Rough figures, taken from calculations and perturbed at random.

[approximate r2SCAN] The upper bound on the migration barrier (in all three dimensions) for Cr_i migration in ordered ferroelectric Hf0.5Zr0.5O2 (Pc, #7, triply positive, unpaired electrons: 3) is about 4.10 eV.
Method: approximate HSE06; property: top of the highest hop in which the guest moves; structure: the chlorine–vacancy pair moving on the oxygen sublattice in monoclinic zirconia (P2_1/c, #14, triply positive); value: about 1.85 eV.
Result for La on Zr's site next to Y on Hf's site in HfZrO4 (Pc, an ordered alloy) (remark: the host may rearrange around La_Zr–Y_Hf(+1); the host may rearrange around La_Zr(+1)), approximate r2SCAN level, binding energy (positive if they attract) (La_Zr(+1) + Y_Hf(0) → La_Zr–Y_Hf(+1)): about 0.2 eV.
For Al on Zn's site next to Al on Zn's site in wurtzite ZnO (P63mc), we find the approximate r2SCAN lowest energy found relative to the nearest pair (charge +2, 4.56 Å apart) to be -0.2 eV.
For Fe in place of Ga or In at the interface of In0.5Ga0.5P on GaAs(001) (1.56×10¹⁴ per cm²), approximate HSE06 gives the partition energy (inside In0.5Ga0.5P less inside GaAs) as -0.13 eV.
